Estimates, from a fitted model

compound | ML-estimated coefficient of linear thermal expansion [10⁻⁶/K]
PrS0.288O0.672, 12
KSrBr3, 34